Calculated results with some random noise added

zinc-blende InP, C_P-Zn_In pair
functional: approximate HSE06
binding energy, neutral complex from neutral partners: -0.22 eV